Estimated by a model fitted to DFT

Task: estimate the ML-estimated r²SCAN+rVV10 result for tetragonal Sr₄As₂O(001)/cubic antiperovskite Ca₃PN(100).
Answer: interfacial work of separation 0.94 J/m^2

Q: What does ML-estimated r²SCAN+rVV10 give for tantalum nitride (112̄0) (P6̄2m)/body-centered cubic molybdenum(110)?
A: The interfacial work of separation is 3.89 J/m^2.

Q: What does ML-estimated r²SCAN+rVV10 give for Pnma NiSi(001) on P63/mmc Hf2S(0001)?
A: The interfacial work of separation is 4.56 J/m^2.

Q: What does ML-estimated r²SCAN+rVV10 give for CrB-type nickel monoboride (111)/tetragonal diplatinum silicide (101)?
A: The interfacial work of separation is 2.62 J/m^2.

Task: estimate the ML-estimated r²SCAN+rVV10 result for I4/mmm NbPd3(101) on P6/mmm LaCu2(10-11).
Answer: interfacial work of separation 3.1 J/m^2

Task: estimate the ML-estimated r²SCAN+rVV10 result for rhombohedral PdCoO₂(0001)/enargite-type copper selenophosphate (010) (remark: this method failed a lab check: work of separation).
Answer: interfacial work of separation 2.5 J/m^2

Task: estimate the ML-estimated r²SCAN+rVV10 result for orthorhombic Nb₃B₄(101)/α-Co₂Si(001).
Answer: interfacial work of separation 4.76 J/m^2

Task: estimate the ML-estimated r²SCAN+rVV10 result for rhombohedral Ti₅Al₂C₃(0001)/trigonal hafnium diselenide (0001) (remark: this method failed a lab check: work of separation).
Answer: interfacial work of separation 2 J/m^2

Task: estimate the ML-estimated r²SCAN+rVV10 result for 3C-Ag(111)/pyrite copper disulfide (100).
Answer: interfacial work of separation 1.03 J/m^2

Q: What does ML-estimated r²SCAN+rVV10 give for CaCu5-type ThIr₅(0001)/cubic praseodymium dihydride (111)?
A: The interfacial work of separation is 3.72 J/m^2.

Task: estimate the ML-estimated r²SCAN+rVV10 result for monoclinic tantalum triselenide (001)/hexagonal niobium nitride (101̄2).
Answer: interfacial work of separation 2.45 J/m^2

Task: estimate the ML-estimated r²SCAN+rVV10 result for P63/mmc Re(10-10) on I-42d AgGaSe2(101) (remark: this method failed a lab check: work of separation).
Answer: interfacial work of separation 2.26 J/m^2

Task: estimate the ML-estimated r²SCAN+rVV10 result for cubic TmAu(111)/cubic barium stannate (100) (remark: this method failed a lab check: work of separation).
Answer: interfacial work of separation 3.27 J/m^2

Q: What does ML-estimated r²SCAN+rVV10 give for pyrochlore bismuth ruthenate (111)/rhombohedral antimony(0001)?
A: The interfacial work of separation is 0.79 J/m^2.

Task: estimate the ML-estimated r²SCAN+rVV10 result for orthorhombic BaAg₂(112)/fcc copper(111).
Answer: interfacial work of separation 1.99 J/m^2

Task: estimate the ML-estimated r²SCAN+rVV10 result for cubic lanthanum monoselenide (100)/cubic titanium nitride (100).
Answer: interfacial work of separation 1.08 J/m^2